Estimated by a model fitted to DFT

compound & system & theory & remark & result \\
\hline
monoclinic HfO2 & Lu on the Hf site paired with a N atom occupying an O site & surrogate HSE06 & shallow levels aren't counted & (+1/-2) level measured from the valence band maximum 2.08 eV \\
α-Al2O3 & 1NN complex of the Ti_Al substitutional defect with Fe occupying one Al site & ML-HSE06 & shallow levels aren't counted & energy of the -1/-2 transition above the valence band top 6.75 eV \\